Crystal & Functional & Remark & Static dielectric constant ε_0 \\
\hline
amorphous Cu61Y16La14Zr9 oxide & ML-DFT (r2SCAN) & a learned potential made the glass & 18 \\